{"formula": "Ca3Ni2O6", "sg": "I4/mmm", "xc": "ML-r²SCAN+U", "average sound velocity [km/s]": 4.32}
{"formula": "Al4Zn8Co2Rh", "sg": "C2/c", "xc": "ML-r²SCAN", "average sound velocity [km/s]": 3.26}
{"formula": "AuNi2Zn7", "sg": "R3m", "xc": "ML-r²SCAN", "average sound velocity [km/s]": 1.99}
{"formula": "Nb3Sn2Ta3", "sg": "Cm", "xc": "ML-r²SCAN", "average sound velocity [km/s]": 2.16}
{"formula": "Ba2SSe", "sg": "Pmn2_1", "xc": "ML-r²SCAN+rVV10", "average sound velocity [km/s]": 2.47}
{"formula": "Ge2IrLaRu", "sg": "I-4m2", "xc": "ML-r²SCAN", "average sound velocity [km/s]": 3.09}
{"formula": "Cu2S4TiZn", "sg": "P3", "xc": "ML-r²SCAN", "average sound velocity [km/s]": 2.87}
{"formula": "FeNb5Si4", "sg": "P4/mmm", "xc": "ML-r²SCAN", "average sound velocity [km/s]": 4.19}
{"formula": "As4Ni4Zr3", "sg": "I-42m", "xc": "ML-r²SCAN", "average sound velocity [km/s]": 3.46}
{"formula": "Au3BaSc4", "sg": "P4/mmm", "xc": "ML-r²SCAN", "average sound velocity [km/s]": 1.97}
{"formula": "AsLi6O8P", "sg": "P2_1/c", "xc": "ML-r²SCAN", "average sound velocity [km/s]": 4.30}
{"formula": "Hf4N5Rb", "sg": "Cmcm", "xc": "ML-r²SCAN", "average sound velocity [km/s]": 3.37}
{"formula": "C14H16N2O8Sr", "sg": "P-1", "xc": "ML-r²SCAN+rVV10", "average sound velocity [km/s]": 2.50}
{"formula": "Hg3O8PdSc3", "sg": "P2_1/m", "xc": "ML-r²SCAN", "average sound velocity [km/s]": 2.44}
{"formula": "Bi2PTe3", "sg": "P-3m1", "xc": "ML-r²SCAN+rVV10", "average sound velocity [km/s]": 1.74}
{"formula": "Au3Mn2Zn", "sg": "P2/m", "xc": "ML-r²SCAN", "average sound velocity [km/s]": 1.73}